Estimates, from a fitted model

ML-estimated shear modulus [gigapascals]
CaZnC2O6, 43.8
Sn3Fe3Ga2S12 [#230], 27.0
Ca3SiSe3O14, 31.5
Al3CeSi3, 42.8
Nb5SiB2, 152
Eu0.1Pb0.9S, 27.0
CoAlCu2, 75
MnCaS2O7, 28.2
Ba(HSe)2, 8.8
CaHo, 14.3
Al2Lu2SrO7, 111
Ca0.94Ba0.06O, 73
Sr2V2Te2O11, 26.8
Sc2CdSb2Ti, 45.4
Zr2Sm2S7, 40.1
AlPdBa, 18.5
MnCr6S10, 40.3
FeNa6F9, 25.7
Ho2Al2SrO7, 111
Y5Sb2.76Bi0.24, 39.6
Fe3MgF11, 35.9
NiCoTi2Sb2, 68
CS, 2.69
SnCo2Tm, 61